Rough figures, taken from calculations and perturbed at random.

The approximate r2SCAN dopant energy at the interface relative to that in bulk Si0.5Ge0.5 for In_Ge or In_Si at the Si0.5Ge0.5/Ge(001) heterointerface (incorporated dose: 1.55x10^14 at/cm2) (remark: the alloy is an ordered stand-in) is about -0.26 eV.
According to approximate r2SCAN, the ΔE_seg (bulk Ge → interface) for interstitial O at the Ge/Si(001) interface (incorporated dose: 1.69x10^14 at/cm2) (remark: a nearly equal site gives another shift) equals about -1.7 eV.
Evaluating the binding energy E_b for Te_As⁺¹ + V_In⁻² + e⁻ -> (Te_As-V_In)⁻² (> 0 is attractive) for Te on As's site next to a vacancy of In in CuAu-I ordered InGaAs2 (P-4m2, an ordered alloy) (remark: v_In can rearrange into a lower defect) with approximate HSE06 gives 1.27 eV.
Checked the approximate r2SCAN ΔE_seg (bulk Si → interface) for an interfacial B_Ge or B_Si defect in the Si0.75Ge0.25/Si(001) heterostructure (incorporated dose: 0.84x10^14 at/cm2) (remark: the alloy is an ordered stand-in) and got about -0.07 eV.
[approximate PBE0] The transition level (-1/-3) above E_v for the complex formed by a substitutional carbon impurity at the oxygen site and fluorine at an interstitial site in monoclinic hafnium oxide (remark: the host may rearrange around C_O–F_i(-1); C_O–F_i can rearrange into a lower defect) is 4.2 eV.
